Output of a DFT surrogate for possibly hypothetical materials

[ML-r2SCAN with HSE06 band edges] Ca4Nb2O9 (P21/c), Na on Ca's site, in the growth that favours it most (remark: further charges may be stable): formation energy with Fermi level in mid gap = -0.01 eV
[ML-r2SCAN+rVV10 with HSE06 band edges] Ba3TiS5 (I4/mcm), P(S), in the growth that favours it most (remark: further charges may be stable): formation energy with Fermi level in mid gap = 1.23 eV
[an ML model of the study of a defect (r2SCAN+rVV10, against HSE06's band edges)] Bi2Te2Se (R-3m), F(i) (remark: further charges may be stable): defect's formation energy in mid-gap, under the growth that favours it = 0.96 eV
[ML-r2SCAN with HSE06 band edges] silicon carbide (P6_3mc), Al(Si), in the growth that favours it most (remark: further charges may be stable): formation energy with Fermi level in mid gap = 0.66 eV
[an ML model of the study of a defect (r2SCAN+rVV10, against HSE06's band edges)] Rb2MoS3 (P-1), Br(S) (remark: further charges may be stable): defect's formation energy in mid-gap, under the growth that favours it = 1.14 eV
[ML-r2SCAN with HSE06 band edges] CaEr2O4 (P6_3), Br(O), in the growth that favours it most (remark: further charges may be stable): formation energy with Fermi level in mid gap = 0.66 eV
[ML-r2SCAN with HSE06 band edges] Ba2ZnGe2O7 (P-421m), Ni on Zn's site, in the growth that favours it most (remark: further charges may be stable): formation energy with Fermi level in mid gap = 0.39 eV
[ML-r2SCAN with HSE06 band edges] gadolinium tungstate (Pbcn), V(O), in the growth that favours it most (remark: further charges may be stable): formation energy with Fermi level in mid gap = 2.05 eV
[ML-r2SCAN with HSE06 band edges] Tm2TiO5 (Cmcm), Ti(Tm), in the growth that favours it most (remark: further charges may be stable): formation energy with Fermi level in mid gap = -1.16 eV
[ML-r2SCAN+rVV10 with HSE06 band edges] MgCd2ZnSe4 (I-4), Al(Mg), in the growth that favours it most (remark: further charges may be stable): formation energy with Fermi level in mid gap = -0.56 eV
[ML-r2SCAN with HSE06 band edges] InGaO3 (P6_3/mmc), Mg(In), in the growth that favours it most (remark: further charges may be stable): formation energy with Fermi level in mid gap = 1.53 eV
[ML-r2SCAN with HSE06 band edges] scandium niobate (Pnc2), Sn(Sc), in the growth that favours it most (remark: further charges may be stable): formation energy with Fermi level in mid gap = -0.97 eV